Estimates, from a fitted model

For each compound: ML-estimated energy gap [electron-volts]; ML-estimated bulk modulus B [GPa]
Co₂.₈Ni₀.₂O₄: 1.40 215
Eu2PbO4: 2.98 97
Ibca BiAsSe4: 1.00 28.1
K0.96Cs0.04I: 5.99 12.0
Li₀.₉₆Cu₀.₀₄Sb₃PbS₆: 1.44 30.0
EuS₀.₅O₀.₅: 1.27 74
C2/m Gd₂K₂Sb₂S₉: 1.94 31.1
Gd₀.₉₆Yb₀.₀₄Al₃S₆: 2.77 59